compound & method & remark & result \\
\hline
rhombohedral Sr$_2$NBr(10-14)/tetragonal Ba$_2$ZnN$_2$(101) heterostructure, fit 3 & ML-r2SCAN+rVV10 with HSE06 band edges & - & valence band discontinuity ΔE$_v$ (positive if higher in Sr$_2$NBr) -0.34 eV \\
Pnma SnS(100) on R-3m MgCN2(11-20) & ML-r2SCAN+rVV10 with HSE06 band edges & - & valence band discontinuity ΔE$_v$ (positive if higher in SnS) 1.38 eV \\
Fm-3m CdO(100) on Aem2 Bi2TeO5(100) & ML-r2SCAN+rVV10 with HSE06 band edges & - & valence band discontinuity ΔE$_v$ (positive if higher in CdO) 0.23 eV \\
R-3m BaSiF6(10-10) on Fd-3m C(100) & ML-r2SCAN+rVV10 with HSE06 band edges & - & valence band discontinuity ΔE$_v$ (positive if higher in BaSiF$_6$) -4.04 eV \\
cubic BaO(100)/cubic CdS(110) heterostructure & ML-r2SCAN+rVV10 with HSE06 band edges & - & valence band discontinuity ΔE$_v$ (positive if higher in BaO) 0.14 eV \\
Pnma Na2S5(011) on Fm-3m Na2Te(110) & ML-r2SCAN+rVV10 with HSE06 band edges & - & valence band discontinuity ΔE$_v$ (positive if higher in Na$_2$S$_5$) -0.45 eV \\
tetragonal CdGeAs$_2$(110)/cubic GeTe(110) heterostructure & ML-r2SCAN+rVV10 with HSE06 band edges & - & valence band discontinuity ΔE$_v$ (positive if higher in CdGeAs$_2$) -0.53 eV \\
orthorhombic inverse perovskite Sr$_3$SiO(010)/hexagonal InN(10-10) heterostructure & ML-r2SCAN+rVV10 with HSE06 band edges & - & valence band discontinuity ΔE$_v$ (positive if higher in Sr$_3$SiO) 1.49 eV \\
tetragonal PrSF(001)/M-fergusonite PrNbO$_4$(110) heterostructure, fit 2 & ML-r2SCAN+rVV10 with HSE06 band edges & 4f levels left out & valence band discontinuity ΔE$_v$ (positive if higher in PrSF) 0.14 eV \\
antifluorite Na$_2$O(111)/monoclinic SrSiO$_3$(11-1) heterostructure & ML-r2SCAN+rVV10 with HSE06 band edges & - & valence band discontinuity ΔE$_v$ (positive if higher in Na$_2$O) 2.98 eV \\
cubic C(111)/rhombohedral GeTe(11-20) heterostructure & ML-r2SCAN+rVV10 with HSE06 band edges & - & valence band discontinuity ΔE$_v$ (positive if higher in C) -1.19 eV \\
F-43m ZnS(100) on I4/mmm Ba2ZrO4(001) & ML-r2SCAN+rVV10 with HSE06 band edges & - & valence band discontinuity ΔE$_v$ (positive if higher in ZnS) 1.01 eV \\
tetragonal Sr$_4$As$_2$O(001)/orthorhombic MgSiN$_2$(010) heterostructure & ML-r2SCAN+rVV10 with HSE06 band edges & - & valence band discontinuity ΔE$_v$ (positive if higher in Sr$_4$As$_2$O) 2.07 eV \\
cubic AgSbF$_6$(110)/hexagonal ZnO(11-20) heterostructure & ML-r2SCAN+rVV10 with HSE06 band edges & - & valence band discontinuity ΔE$_v$ (positive if higher in AgSbF$_6$) -0.65 eV \\
hexagonal SrIn$_2$P$_2$(0001)/SnSe(100) [Pnma] heterostructure, fit 2 & ML-r2SCAN+rVV10 with HSE06 band edges & - & valence band discontinuity ΔE$_v$ (positive if higher in SrIn$_2$P$_2$) 0.52 eV \\
rhombohedral CdCN$_2$(01-12)/cubic ScNiSb(110) heterostructure & ML-r2SCAN+rVV10 with HSE06 band edges & - & valence band discontinuity ΔE$_v$ (positive if higher in CdCN$_2$) -2.00 eV \\
rhombohedral CaCN$_2$(11-20)/trigonal BaSb$_2$O$_6$(11-20) heterostructure & ML-r2SCAN+rVV10 with HSE06 band edges & - & valence band discontinuity ΔE$_v$ (positive if higher in CaCN$_2$) 2.32 eV \\
orthorhombic OsAs$_2$(010)/tetragonal Bi$_2$O$_2$Se(112) heterostructure, fit 2 & ML-r2SCAN+rVV10 with HSE06 band edges & - & valence band discontinuity ΔE$_v$ (positive if higher in OsAs$_2$) 0.27 eV \\
R-3m TlBiTe2(11-20) on Fd-3m Si(110) & ML-r2SCAN+rVV10 with HSE06 band edges & - & valence band discontinuity ΔE$_v$ (positive if higher in TlBiTe$_2$) 0.00 eV \\
tetragonal BaTe$_2$(112)/rhombohedral Al$_2$O$_3$(01-12) heterostructure, fit 2 & ML-r2SCAN+rVV10 with HSE06 band edges & - & valence band discontinuity ΔE$_v$ (positive if higher in BaTe$_2$) 4.09 eV \\
rhombohedral CuRhO$_2$(10-14)/4H-CdBr$_2$(0001) [4H polytype] heterostructure, fit 2 & ML-r2SCAN+rVV10 with HSE06 band edges & - & valence band discontinuity ΔE$_v$ (positive if higher in CuRhO$_2$) 2.26 eV \\
trigonal HfS$_2$(0001)/orthorhombic BiNbO$_4$(010) heterostructure & ML-r2SCAN+rVV10 with HSE06 band edges & - & valence band discontinuity ΔE$_v$ (positive if higher in HfS$_2$) -0.65 eV \\
chalcopyrite CuAlTe$_2$(110)/rhombohedral RbYS$_2$(10-14) heterostructure & ML-r2SCAN+rVV10 with HSE06 band edges & - & valence band discontinuity ΔE$_v$ (positive if higher in CuAlTe$_2$) 1.50 eV \\
Fm-3m LiCl(100) on Ia-3 Lu2O3(110) & ML-r2SCAN+rVV10 with HSE06 band edges & - & valence band discontinuity ΔE$_v$ (positive if higher in LiCl) -0.76 eV \\
F-43m InSb(110) on I4/mmm Ca4P2O(001) & ML-r2SCAN+rVV10 with HSE06 band edges & - & valence band discontinuity ΔE$_v$ (positive if higher in InSb) 0.78 eV \\
rhombohedral B(01-12)/hexagonal ZnO(10-10) heterostructure & ML-r2SCAN+rVV10 with HSE06 band edges & - & valence band discontinuity ΔE$_v$ (positive if higher in B) 2.43 eV \\
trigonal SrMg$_2$As$_2$(0001)/rhombohedral NaYS$_2$(10-14) heterostructure & ML-r2SCAN+rVV10 with HSE06 band edges & - & valence band discontinuity ΔE$_v$ (positive if higher in SrMg$_2$As$_2$) 1.71 eV \\
I4/mmm K2HgO2(001) on Amm2 BaTiO3(010) & ML-r2SCAN+rVV10 with HSE06 band edges & - & valence band discontinuity ΔE$_v$ (positive if higher in K$_2$HgO$_2$) 1.59 eV \\
I41/a NbO2(100) on Pa-3 MgSe2(100) & ML-r2SCAN+rVV10 with HSE06 band edges & - & valence band discontinuity ΔE$_v$ (positive if higher in NbO$_2$) 0.27 eV \\
orthorhombic Ba$_2$In$_2$O$_5$(100)/zircon-type YVO$_4$(110) heterostructure & ML-r2SCAN+rVV10 with HSE06 band edges & - & valence band discontinuity ΔE$_v$ (positive if higher in Ba$_2$In$_2$O$_5$) 2.70 eV \\
B1 LiF(100)/orthorhombic CaSnO$_3$(100) heterostructure, fit 2 & ML-r2SCAN+rVV10 with HSE06 band edges & - & valence band discontinuity ΔE$_v$ (positive if higher in LiF) -2.43 eV \\
orthorhombic CaZrO$_3$(010)/α-Li$_3$N(11-20) heterostructure, fit 2 & ML-r2SCAN+rVV10 with HSE06 band edges & - & valence band discontinuity ΔE$_v$ (positive if higher in CaZrO$_3$) -2.52 eV \\